Surrogate-model predictions

We ran surrogate r²SCAN+rVV10 on a film of hexagonal Ru$_{2}$B$_{3}$(10-10) on orthorhombic Ca$_{2}$SnO$_{4}$(010) (remark: this method failed a lab check: work of separation) and found that its work of separation W$_{sep}$ is 2.83 J/m^2.
We ran surrogate r²SCAN+rVV10 on a film of cubic VRh$_{3}$(100) on cubic Ba$_{3}$SnO(100) and found that its work of separation W$_{sep}$ is 2.48 J/m^2.